# Predictions of a model fitted to DFT for known or invented materials

Within ML-r2SCAN, InV4B5 [P4/mmm] is found to have a wavelength of the dip in R(λ) of 491 nm. Sc8P8Ir21Pd3 [#147] was studied in ML-r2SCAN, where its wavelength of the dip in R(λ) equals 520 nm. Within ML-r2SCAN, SrMgNiAgGe [#1] is found to have a wavelength of the dip in R(λ) of 471 nm. La7InGa2Co11Ge2 [R32] was studied in ML-r2SCAN, where its wavelength of the dip in R(λ) equals 509 nm. Within ML-r2SCAN, Ca2PtGa3 [Pmm2] is found to have a wavelength of the dip in R(λ) of 493 nm. Within ML-r2SCAN, Mg3RhAu2In3 [#189] is found to have a wavelength of the dip in R(λ) of 468 nm. Within ML-r2SCAN, Y2CuBa [#123] is found to have a wavelength of the dip in R(λ) of 472 nm. Within ML-r2SCAN, BaMg4Cu2 [#65] is found to have a wavelength of the dip in R(λ) of 515 nm. Within ML-r2SCAN, PdAuGe [#216] is found to have a wavelength of the dip in R(λ) of 448 nm. Within ML-r2SCAN+rVV10, ScLa2As3 [P-3m1] is found to have a wavelength of the dip in R(λ) of 542 nm. CaOs2P2 [#139] was studied in ML-r2SCAN, where its wavelength of the dip in R(λ) equals 548 nm. Within ML-r2SCAN, LaNiSi3 [#65] is found to have a wavelength of the dip in R(λ) of 483 nm. Within ML-r2SCAN, CsIr4Si4 [Cmmm] is found to have a wavelength of the dip in R(λ) of 585 nm. BaLaRh2Sn4 [#38] was studied in ML-r2SCAN, where its wavelength of the dip in R(λ) equals 563 nm. Within ML-r2SCAN, YZn [#221] is found to have a wavelength of the dip in R(λ) of 437 nm. MnRhIrGa [#216] was studied in ML-r2SCAN, where its wavelength of the dip in R(λ) equals 510 nm. Ba4Cu [#164] was studied in ML-r2SCAN, where its wavelength of the dip in R(λ) equals 454 nm. Within ML-r2SCAN, Ti10Nb4Ga [#12] is found to have a wavelength of the dip in R(λ) of 447 nm. Within ML-r2SCAN, HfTi5N6 [#12] is found to have a wavelength of the dip in R(λ) of 418 nm. Within ML-r2SCAN, Sc3Ti14Ni3Ge2B12 [#65] is found to have a wavelength of the dip in R(λ) of 506 nm. CaLaZr2Pd4 [#166] was studied in ML-r2SCAN, where its wavelength of the dip in R(λ) equals 430 nm. Ag2V3TeSe6 [#38] was studied in ML-r2SCAN, where its wavelength of the dip in R(λ) equals 493 nm. Within ML-r2SCAN, Sc3RhAg2 [#65] is found to have a wavelength of the dip in R(λ) of 463 nm. Within ML-r2SCAN, Mg2Zn4Ga6Ge [#189] is found to have a wavelength of the dip in R(λ) of 583 nm. Within ML-r2SCAN, Ni5Cr [Cmmm] is found to have a wavelength of the dip in R(λ) of 515 nm. Within ML-r2SCAN, VTiGa2 [#99] is found to have a wavelength of the dip in R(λ) of 506 nm. Within ML-r2SCAN, Ta4MoS8 [#194] is found to have a wavelength of the dip in R(λ) of 549 nm. Within ML-r2SCAN, Sr2Ru2Zn [Immm] is found to have a wavelength of the dip in R(λ) of 525 nm. Within ML-r2SCAN, BaPdCd5P2 [#123] is found to have a wavelength of the dip in R(λ) of 516 nm. Within ML-r2SCAN, Ba2CaPaO6 [#225] is found to have a wavelength of the dip in R(λ) of 630 nm. Within ML-r2SCAN, La8MgAg2 [C2/m] is found to have a wavelength of the dip in R(λ) of 524 nm. FeCoSn [#11] was studied in ML-r2SCAN, where its wavelength of the dip in R(λ) equals 478 nm.